Machine-learning estimates for materials that may not exist:

We ran ML-r2SCAN+rVV10 on double-layer HfYS<sub>6</sub> (remark: this method failed a lab check) and found that its separation energy per unit area is 0.318 J m⁻².
When double-layer ZnAl<sub>2</sub>S<sub>4</sub> is calculated with ML-r2SCAN+rVV10 (remark: this method failed a lab check), the separation energy per unit area is 0.449 J m⁻².
We ran ML-r2SCAN+rVV10 on bilayer FeBr2O4 (remark: this method failed a lab check) and found that its separation energy per unit area is 0.357 J m⁻².
We ran ML-r2SCAN+rVV10 on double-layer AuSe (remark: this method failed a lab check) and found that its separation energy per unit area is 0.400 J m⁻².